Crystal  Space group  System  Functional  Remark  Result
Pt(001) bonded to MoO2(010)  -  -  ML-r2SCAN+rVV10  this method failed a lab check  work of separation 1.4 J/m^2
RhBaGe  P4/nmm  (001) face  ML-r²SCAN  -  r2SCAN-calculated adsorption energy E_ads for CH3 0.5 eV
ReSbO2F8  P21/c  (001) surface, from the bulk band edges  ML-r2SCAN+rVV10  -  ionization energy 10.4 eV
Hf5Ge3Os  P6_3/mcm  -  ML-GGA-PBEsol  -  ΔHf -0.7 eV/atom
ordered NaCl0.5Br0.5  I-42d  H interstitial  an ML model of the study of a defect (r2SCAN+rVV10, against HSE06's band edges)  further charges may be stable  defect formation enthalpy at mid-gap EF under the growth conditions most favourable to the defect 2.2 eV
Fddd Sc2Se3(001)/C2/m Al2S3(100) stack  -  -  ML-r2SCAN+rVV10 with HSE06 band edges  -  valence band offset of Sc2Se3 with respect to Al2S3 1.3 eV
Zn4Be2Ba9O14  C2/m  vacant Zn site  ML-HSE  further charges may be stable  (0/−) CTL above the VBM 0.6 eV
NiPrGe2  Cmcm  (110) face  ML-r²SCAN  -  electron work function 3.1 eV
HfMnLi2S4  I-42m  -  ML-r²SCAN  -  effective mass of a hole (m*h) 5 mₑ
Cu3Au(111) bonded to Y2SiO5(−111)  -  -  ML-r2SCAN+rVV10 with HSE06 band edges  -  Ec − EF at the interface 3.2 eV
Pt(111) on MgAl2O4(001) (spinel structure)  -  -  ML-r2SCAN+rVV10 with HSE06 band edges  -  Ec − EF at the interface 4.2 eV
Nb12Mn3BaGe3As4  C2/c  -  ML-r²SCAN  -  free-carrier plasma frequency 1.8 eV
Ti19S30  R-3m  -  ML-r²SCAN  -  ΔHf -1.6 eV/atom
WMo2SeO12  P1  -  ML-r2SCAN+U  without LO-TO splitting  highest optical phonon frequency at Γ 1052 1/cm
amorphous Ge17Al12Se71  -  -  ML-r2SCAN+D3  a learned potential made the glass  energy of formation per atom -0.3 eV/atom
Y3Ag2PdTe6  P31m  -  ML-HSE  -  predicted band gap 0.0 eV
Pd(111)/1L-PtSe2 junction  -  -  ML-r2SCAN+rVV10 with HSE06 band edges  this method failed a lab check  Ec − EF at the interface 1.2 eV
SnIn2MgO6  R3  evaluated at temperature T = 300 K  ML-r²SCAN  -  κ_lat without phonon-isotope scattering 11 W m-1 K-1
NbGd2O5  P4mm  (001) face  ML-r²SCAN  -  surface energy γ 0.9 J/m^2
film of AuIn2 on H-terminated diamond(111)  -  -  ML-r²SCAN  -  interface energy -0.4 J/m^2
Cs5N2I4  P2/m  -  ML-HSE  -  electronic dielectric constant 2.9
non-crystalline Ge21Se65Sn14  -  -  ML-r2SCAN with HSE06's shift  a learned potential made the glass; this method failed a lab check  predicted Tauc band gap 1.3 eV
ThCu2GeRuO6  P1  O vacancy (Va_O) diffusion, path: the easiest  ML-r2SCAN on a learned potential's paths  -  Em 0.9 eV
Mo2Be3Mg2  C2/m  (001) surface  ML-r²SCAN  -  electron work function 3.6 eV
FeGa17In6O36  P1  (-111) face  ML-r²SCAN  -  surface energy γ 1.3 J/m^2
CaBaSbAsO7  P-3m1  -  ML-r²SCAN  -  effective mass of a hole (m*h) 4 mₑ
WC  P-6m2  -  ML-PBEsol + spin-orbit coupling  -  resistivity ρ at 300 K 13 μΩ·cm
non-crystalline Ge18Se36Si46  -  -  ML-r2SCAN with HSE06's shift  a learned potential made the glass; this method failed a lab check  predicted Tauc band gap 1.3 eV
FeSc2InO6  C2/c  (001) face, from the bulk band edges  ML-r²SCAN  -  ionization energy 5.7 eV
Al4Si3  Pmma  -  ML-r²SCAN  -  incompressibility 84 GPa
Pd6Bi3Sn3Ga6Y4  C2/m  -  ML-r²SCAN  -  incompressibility 85 GPa
Y4CN2  R-3m  (0001) face  an ML model of the study of adsorption in HSE06+D4 (starting from r2SCAN's structures)  -  N adsorption energy (HSE06+D4) -1.8 eV